| Compound | Functional | Free energy change per solute atom on segregation from the bulk to grain boundaries [eV] |
|---|---|---|
| Hg impurity in HCP Co at T = 600 K | ML-r2SCAN | -0.63 |
| N impurity in Ru at T = 450 K | ML-r2SCAN | -1.19 |
| Ba impurity in Rh at T = 500 K | ML-r2SCAN | -2.18 |
| As impurity in Cu at T = 800 K | ML-r2SCAN | -0.58 |